Within ML-r²SCAN, Mg$_5$Ti$_2$Sn$_2$N$_4$ in Immm is found to have a vibrational free energy (100 K) of 55.8 meV/atom.

Rb$_2$PuF$_6$ in P2$_1$ was studied in ML-r²SCAN+U shifted to the HSE06 gap, where its birefringence at 589 nm equals 0.025.

RbCdScSe$_3$ in Cmcm was studied in ML-r²SCAN+rVV10, where its distance to the next valence band equals 0.029 eV.

Within ML-HSE06, the Cu$_2$Lu$_3$O$_8$(010) surface in P-1 (from the bulk band edges) is found to have an electron affinity of 5.23 eV.

CaSr2Au8 in C2/m was studied in ML-r²SCAN, where its width of hyperbolic range equals 0.000 eV.

Within ML-r²SCAN+U, Ca$_3$Mn$_2$Si$_2$O$_{12}$ in Cm is found to have an elastic constant (C12) of 68 GPa.

the thallium calcium barium oxide Tl₄CaBaO₈ in #160 was studied in ML-r²SCAN, where its volume equals 16.1 Å³ per atom.

Y$_4$HfGe$_2$Sb$_2$Se$_5$ in P3m1 was studied in ML-r²SCAN+rVV10, where its interband ε2 (1 eV) equals 7.7.